Approximate values: calculated results with some random noise added.

Approximate r2SCAN+rVV10 with HSE06 band edges predicts the hole barrier from the film into the substrate for a film of t-HfO<sub>2</sub>(100) on trigonal GeO<sub>2</sub>(10-11) to be 0.7 eV.
Here the (0/2−) level relative to the valence band maximum for a pair made of an interstitial H atom and F at the O position (H<sub>i</sub>–F<sub>O</sub>) in monoclinic ordered Hf<sub>0.5</sub>Zr<sub>0.5</sub>O<sub>2</sub> (Pc, monoclinic, ordered alloy) is given by approximate hybrid DFT (HSE06) as 4.59 eV.
For vanadium migration by the interstitial mechanism in HfSiO4 (I41/amd, zircon-type, charge +2, unpaired electrons: 3), the upper bound for the barrier height of long-range 3-D migration expected from approximate DFT (r2SCAN) is about 2.99 eV.
Within approximate DFT (r2SCAN), the energy of segregation per defect for a Ru (10-11) grain boundary with C at interstitial site 1 and substitutional S at the loose site in a 2-fold supercell comes to -0.56 eV.
This section concerns Ni-doped Pt at 400 K, whose GB segregation energy at the energetically preferred site in approximate DFT (r2SCAN) is about -0.13 eV.
Density functional theory with approximate DFT (r2SCAN) puts the metastable (5+/4+) level relative to the valence band maximum for a pair made of S at the O position and Nb at the Hf position (SO–NbHf) in monoclinic hafnium dioxide (remark: a level of Nb_Hf–S_O may be missing) at 0.50 eV.
In approximate r2SCAN+rVV10 with HSE06 band edges, the electron barrier from the bottom layer into the top layer associated with a PtSSe/BiTeCl heterobilayer is 1.83 eV.
Approximate r2SCAN with HSE06 band edges | Zr3Ir on 4H-SiC(0001) (remark: this method failed its lab check) | Φ<sub>Bp</sub> | 2.4 eV
The pair binding energy for neutral defects (energy cost of separating the pair) obtained with approximate hybrid DFT (HSE06) for As on Ga's site next to Mg on Ga's site in zinc-blende GaAs (F-43m) is about 1.2 eV.
The approximate hybrid DFT (HSE06) functional places the metastable (0/−) level's depth below the conduction band minimum for Mg on Hf's site in HfO2 (Pca21) (remark: the host may rearrange around Mg_Hf(0)) at about 4.9 eV.
If you need the hole barrier from the film into the substrate for I41/amd SrCu2O2(100) on F-43m BeTe(110), approximate r2SCAN+rVV10 with HSE06 band edges gives about 0.67 eV.
For the segregation energy relative to the bulk of the Sb-on-Ge defect in atomic layer 4 (site 3, next to 1 Ge and 3 Si atoms) of the Si<sub>0.5</sub>Ge<sub>0.5</sub>/amorphous Ti<sub>0.50</sub>(Si,Ge)0.50 junction, sample 2, approximate r2SCAN (VASP, relaxed, force limit: 0.015, spin orbit: False) yields -0.18 eV.
For a system consisting of vanadium migration by the vacancy mechanism in Ta (Im-3m, bcc, on Ta's site, paired with a vacancy of Ta), the approximate DFT (r2SCAN) ΔE<sub>m</sub> for 3D migration is 1.2 eV.
The approximate hybrid DFT (HSE06) data give the partition energy in AlN relative to GaN for Cl as an interstitial at the interface of AlN on GaN(0001) (2.85×10¹⁴ per cm²) as about 0.24 eV.
The work of separation (WoS) for cubic BN(110) with a t-ZrO<sub>2</sub>(100) overlayer, according to approximate r2SCAN+rVV10, is about 2.53 J/m^2.
Approximate hybrid DFT (HSE06) | a pair made of Sn at the Hf position and Ca at the Hf position (SnHf–CaHf) in monoclinic hafnium dioxide | pair binding energy for (Ca<sub>Hf</sub>–Sn<sub>Hf</sub>)<sup>2-</sup> from Ca<sub>Hf</sub><sup>2-</sup> + Sn<sub>Hf</sub><sup>0</sup> (energy cost of separating the pair) | 0.10 eV
For a pair made of Sc at the Hf position and La at the Hf position (ScHf–LaHf) in orthorhombic hafnium dioxide (Pca2<sub>1</sub>, orthorhombic) (remark: the host may rearrange around La_Hf–Sc_Hf(0)), we find the approximate hybrid DFT (HSE06) metastable (0/−) level relative to the valence band maximum to be 1.45 eV.
